Estimates for ideal, clean interfaces

| Compound | Method | Remark | Result |
|---|---|---|---|
| Fm-3m AcH2(111) on Fm-3m Au(111) | ML-predicted r2SCAN+rVV10 | - | separation work 2.3 J m-2 |
| P-6m2 MoP(0001) on 4H SiC(0001)A | ML-predicted r2SCAN+rVV10 | this method failed a lab check: work of separation | separation work 5.5 J m-2 |
| film of Co2FeAl(110) on AuI(001) | ML-predicted r2SCAN+rVV10 | this method failed a lab check: work of separation | separation work 0.8 J m-2 |
| film of TiB(101) on TlBiTe2(0001) | ML-predicted r2SCAN+rVV10 | this method failed a lab check: work of separation | separation work 2.3 J m-2 |
| film of SrTl(100) on SrS(100) | ML-predicted r2SCAN+rVV10 | this method failed a lab check: work of separation | separation work 0.6 J m-2 |
| film of ScPt(110) on HfC(100) | ML-predicted r2SCAN+rVV10 | - | separation work 2.4 J m-2 |
| film of Ni(100) on Sr2TiO4(001) | ML-predicted r2SCAN+rVV10 | this method failed a lab check: work of separation | separation work 0.9 J m-2 |
| film of SrPd2(111) on HgIn(01-12) | ML-predicted r2SCAN+rVV10 | - | separation work 2.1 J m-2 |
| film of Sr3P2O8(0001) on PtS2(0001) | ML-predicted r2SCAN+rVV10 | - | separation work 0.3 J m-2 |
| C2/m NbAs2(20-1) on P6/mmm YGa2(10-11) | ML-predicted r2SCAN+rVV10 | - | separation work 2.2 J m-2 |
| film of RbLaO2(0001) on NiF2(110) | ML-predicted r2SCAN+rVV10 | - | separation work 0.3 J m-2 |
| film of YZn(110) on Mg3P2(110) | ML-predicted r2SCAN+rVV10 | this method failed a lab check: work of separation | separation work 1.8 J m-2 |
| film of Ta2B(211) on MnAl(001) | ML-predicted r2SCAN+rVV10 | - | separation work 4.5 J m-2 |
| film of YPtSb(110) on BeF2(01-11) | ML-predicted r2SCAN+rVV10 | - | separation work 1.1 J m-2 |
| film of NiAl(111) on MnIr(101) | ML-predicted r2SCAN+rVV10 | - | separation work 4 J m-2 |
| Fm-3m NiSi2(111) on P42/mnm MgSb2O6(001) | ML-predicted r2SCAN+rVV10 | this method failed a lab check: work of separation | separation work 3.4 J m-2 |
| Ag(001) on PtCoO2(11−20) (delafossite structure) | ML-predicted r2SCAN+rVV10 | this method has passed no lab check, and failed one on pairs that react | ideal work of separation (W_sep) 1.8 J m-2 |
| film of Pt2Si3(0001) on ZnO(0001)A | ML-predicted r2SCAN+rVV10 | this method failed a lab check: work of separation | separation work 3.6 J m-2 |
| Pm-3m YPd3(111) on Cmcm CrB(010) | ML-predicted r2SCAN+rVV10 | - | separation work 3.2 J m-2 |
| P21/c Pd7Se2(100) on P63/mmc ZrNi3(0001) | ML-predicted r2SCAN+rVV10 | - | separation work 3.5 J m-2 |
| Ce(001) coating on TiAl-terminated Ti3AlN(111) | ML-predicted r2SCAN+rVV10 | this method has passed no lab check, and failed one on pairs that react | ideal work of separation (W_sep) 2.8 J m-2 |
| film of CuAu(110) on Cs2S3(110) | ML-predicted r2SCAN+rVV10 | this method failed a lab check: work of separation | separation work 0.6 J m-2 |
| film of Sb(0001) on Cr5B3(112) | ML-predicted r2SCAN+rVV10 | - | separation work 2.2 J m-2 |
| film of Sn(101) on CaCO3(0001) | ML-predicted r2SCAN+rVV10 | this method failed a lab check: work of separation | separation work 0.4 J m-2 |
| film of Er(0001) on AlGaN2(010) [wurtzite (10-10)] | ML-predicted r2SCAN+rVV10 | this method failed a lab check: work of separation | separation work 3.3 J m-2 |
| film of MgAg(110) on CuAlS2(101) | ML-predicted r2SCAN+rVV10 | this method failed a lab check: work of separation | separation work 0.9 J m-2 |
| film of Cr2AlC(0001) on CuS(0001) | ML-predicted r2SCAN+rVV10 | - | separation work 4.5 J m-2 |
| Sr(001) coating on Mo2N(001) | ML-predicted r2SCAN+rVV10 | this method has passed no lab check, and failed one on pairs that react | ideal work of separation (W_sep) 1.6 J m-2 |
| film of TaNi2(110) on hexagonal Co(0001) | ML-predicted r2SCAN+rVV10 | - | separation work 4.6 J m-2 |
| film of In2Si2O7(110) on CuGaSe2(101) | ML-predicted r2SCAN+rVV10 | - | separation work 0.6 J m-2 |
| film of PdCu3(111) on CoGa3(100) | ML-predicted r2SCAN+rVV10 | - | separation work 2.8 J m-2 |
| film of Li(111) on Ti2O(0001) | ML-predicted r2SCAN+rVV10 | - | separation work 2.7 J m-2 |